Please note that all values here are machine-learned estimates of the indicated method's results, not actual calculations or measurements. Some random noise has been added.

As for the TiN(001)/NbB(010) (CrB structure) junction incorporating 9.6 atoms of S per square nanometre (remark: this method has passed no lab check, and failed one on pairs that react), the interfacial work of separation (both surfaces relaxed, impurity retained by the one that binds it more strongly) with estimated r2SCAN+rVV10 comes out at about 1.17 J/m2.
The relaxed work of separation (impurity left on the energetically preferred surface) that estimated r2SCAN assigns to the Ag(001)/CdF2(111) (fluorite structure) boundary decorated with Ti at 1.17 monolayer coverage (remark: not checked against measurements) is 1.6 J/m².
Checked the estimated r2SCAN+rVV10 relaxed separation work for the Ni(111)/TaN(001) (rock salt structure) interface after the addition of Si impurities at 1.2e15 cm⁻² (remark: this method has passed no lab check, and failed one on pairs that react) and got 2.5 J/m2.
Turning to the CuAu(101)/WSi2(101) (molybdenum disilicide structure) interface with 12.0 S atoms per square nanometre (remark: this method has passed no lab check, and failed one on pairs that react), the estimated r2SCAN+rVV10 relaxed work of separation amounts to 1.2 J/m2.
The work of separation for a layer of Ru(0001) on a substrate of baddeleyite-type HfO2(111) with C at 13.3 atoms per nm² sandwiched between them (remark: this method failed a lab check: a work of adhesion's change between two substrates), according to estimated r2SCAN+rVV10, is 0.7 J/m².
The value we adopt for the estimated r2SCAN work of separation after relaxation of Nb(110) bonded to β-YF3-type YF3(010) with 13.3 atoms/nm² of Zr in between (remark: not checked against measurements) is about 0.7 J/m2.
The estimated r2SCAN+rVV10 data give the interfacial work of separation for the Y(0001)-on-TaN(10-11) (ε-TaN structure) interface carrying N at an areal density of 7.2 nm^-2 (remark: this method has passed no lab check, and failed one on pairs that react) as 1.88 J/m².
The table lists the estimated r2SCAN+rVV10 work of separation after relaxation for the Ti(0001)-on-NbO(110) (niobium monoxide structure) interface carrying B impurities at 8.0e14 cm⁻² (remark: this method has passed no lab check, and failed one on pairs that react) as 4.1 J/m².
Method: estimated r2SCAN+rVV10; property: work of separation (relaxed, with the impurity staying on whichever surface gives the lower energy); structure: Pb(001) in contact with TaN-ended TaN(11-21) (ε-TaN structure) across an interface containing 7.6e14 atoms/cm² of O (remark: this method has passed no lab check, and failed one on pairs that react); value: 0.7 J/m².
